Output of a DFT surrogate for known or invented materials:

When orthorhombic ordered AcAl1.5Ga0.5 (space group Pmm2, #25) is calculated with ML-r²SCAN, the bulk modulus is 61 GPa.
When triclinic NaMgAlMo3O12 (space group P-1, #2) is calculated with ML-r²SCAN, the lattice contribution to the thermal conductivity at 300 K (directional average, single isotope per element, r2SCAN + BTE) is 1.30 W/(m K).
We ran ML-r²SCAN on monoclinic Sr2Cu(PO4)2 (2 0 -1) (space group C2/m, #12) (from the bulk band edges) and found that its ionization potential is 4.90 eV.
We ran ML-r2SCAN+U and HSE06 on monoclinic BaCoGaF7 (space group C2/m, #12) and found that its optical permittivity ε_opt is 2.29.
We ran ML-r²SCAN on the Au–Ca antisite pair in tetragonal CaAu2 (space group I4/mcm, #140) (charge: 0) and found that its total energy change on exchanging the positions of two nearby atoms is 2.29 eV.
We ran ML-r²SCAN on a neutral S vacancy in Cd3BeS4 (space group I-42m) (S-rich) and found that its E_form is 2.83 eV.
When amorphous In2O3-Ga2O3-MgO (29.1 mol% MgO and 18.8 mol% Ga2O3, balance In2O3) is calculated with ML-r²SCAN (remark: a learned potential made the glass), the static relative permittivity is 14.3.
We ran ML-r2SCAN+rVV10 on amorphous Te0.58Zr0.42O2 (remark: a learned potential made the glass) and found that its Young's modulus of elasticity is 61 GPa.